Surrogate-model predictions

estimated r2SCAN+rVV10 run on SmRh(110)/ZnSnP2(110) (remark: this method failed a lab check: work of separation) finished: work of separation = 2.17 J/m²
estimated r2SCAN+rVV10 run on hexagonal C(0001)/BaNbO3(100) finished: work of separation = 0.97 J/m²